Estimates, from a fitted model

# ML-estimated mean atomic volume [Å³]
orthorhombic CS (Pnnm, orthorhombic) = 24.4
BaVZnAs2O9 = 13.70
K10Si9O2 = 28.4
LaAgO2 = 19.25
YPH5CO7 = 10.53
Ho4.3Ru0.7Re2S12 = 19.77
Y5S7 = 22.9
CdCl3 = 25.6